Estimates, from a fitted model

Columns: ML-estimated bandgap [eV]; ML-estimated shear modulus [gigapascals]
In1.95Ag0.05P2.95: 1.17 31.2
VWFeRb2O8: 2.01 22.4
CuTiS2: 0.79 38.0
NaN2H5: 4.25 11.1
Cd2SiS4: 3.09 19.5
AgZn2AlSe4: 2.37 23.5
KC0.95Co0.05S: 2.59 8.0
CBr: 3.58 6.4
CsHICl7: 2.92 4.89
Zn0.96Hg0.04Ga2Se4: 2.35 26.6
Li0.98Na0.02GaO2: 5.60 48.0
CsSn0.96Ge0.04Br3: 1.80 8.5
HgNaB5O9: 3.46 25.1
Ga2CdGeSe6: 2.32 19.3
TlBi0.5Al0.5Te2: 0.63 12.6
RbAsPbO4: 3.89 18.1
Pb0.16Sn0.84S0.92: 1.03 20.1
Li0.1Na0.9OsO3: 0.06 70
Mg8Ge3Te3H2Se10: 1.86 15.3
NaLiN2: 1.87 25.3
PbCs4Se4: 1.87 6.3
Mn2.25Zn0.75As2: 1.10 32.7
Co0.4Zn0.6SnTe3: 0.60 16.1
RbNb3Te0.4Se1.6O12: 3.41 32.8